Task: estimate the ML-HSE06 with spin–orbit coupling result for the interface of InGaP (In fraction 0.4375) with In0.5625Al0.25Ga0.1875P, strained to InP (001) (remark: this method failed a lab check).
Answer: electron barrier from the first layer into the second 0.18 eV

Q: What does ML-r2SCAN give for Ca2Ag5Zn12 (#166)?
A: The plasma frequency is 4.74 eV.

Q: What does ML-r²SCAN with HSE06's shift give for amorphous Si59Mo41 oxynitride with 58% N (remark: a learned potential made the glass; this method failed a lab check)?
A: The predicted Tauc gap is 3.16 eV.

Q: What does ML-r²SCAN+rVV10 with HSE06 band edges give for Sc(0001) on AlF3(11−20) (rhombohedral trifluoride structure)?
A: The electron barrier is 2.78 eV.